Values estimated by a neural network for materials that may not exist (not calculations):

SnBrF (P2_1/c) / ML-r²SCAN and HSE06 / electronic dielectric constant: 3.92
Sr3Lu4O9 (R3) / ML-r²SCAN / electronic dielectric permittivity εel (r2SCAN meta-GGA): 3.75
KSrGeNbO6 (P-1) / ML-r²SCAN / electronic dielectric permittivity εel (r2SCAN meta-GGA): 4.14
SbH4Be2(BO3)F2 (R3) / ML-HSE / electronic dielectric constant: 2.47
Zr4Mo7O28(SO4) (P-1) / ML-r²SCAN / electronic dielectric permittivity εel (r2SCAN meta-GGA): 3.69
SrLa2V4CoO16 (Cmmm) / ML-HSE06, on the structure from r²SCAN+U / electronic dielectric constant: 4.15
Ra(O2)2 (P2_1/c) / ML-r²SCAN and HSE06 / electronic dielectric constant: 2.80
Al2TiSn3Ta2O16 (P2) / ML-HSE / electronic dielectric constant: 4.22
Fe(H2TaO4)2·2H2O (P2_1/c) / ML-r²SCAN+U+rVV10 and HSE06 / electronic dielectric constant: 3.14
SnSeTe (Ima2) / ML-HSE / electronic dielectric constant: 7.26
MoO3 (molybdic anhydride) (P2_12_12_1) / ML-r²SCAN / electronic dielectric constant: 5.29
TiAuIn (P2_1) / ML-r²SCAN / electronic dielectric permittivity εel (r2SCAN meta-GGA): 26.1
BaSrMg2O4 (I-42d) / ML-HSE / electronic dielectric constant: 3.34
Ga8AgPSe5S3 (P2_12_12_1) / ML-r²SCAN / electronic dielectric permittivity εel (r2SCAN meta-GGA): 7.32
Na4Sc3AsS8 (R-3m) / ML-r²SCAN / electronic dielectric constant: 6.61
Mg3MoO6 (R3) / ML-HSE / electronic dielectric constant: 4.03
AlTc3O12 (Ia-3) / ML-r²SCANh / electronic dielectric constant: 2.92
Zn5Te4Se (Imm2) / ML-r²SCAN / electronic dielectric permittivity εel (r2SCAN meta-GGA): 7.52
CaTa2O6 (calcium metatantalate) (P4_32_12) / ML-r²SCAN and HSE06 / electronic dielectric constant: 4.37
Cu2Mn(PO4)2 (P1) / ML-HSE / electronic dielectric constant: 3.36
V4GaFe4PbO18 (P-1) / ML-r²SCAN+U and HSE06 / electronic dielectric constant: 4.82
SrTi4O8 (P-1) / ML-HSE / electronic dielectric constant: 4.22
NiMoO4 (nickel(II) molybdate) (P2_1/c) / ML-HSE06, on the structure from r²SCAN+U / HSE06 electronic dielectric constant: 3.90
ZnS2O7 (P-1) / ML-r²SCAN and HSE06 / electronic dielectric constant: 2.39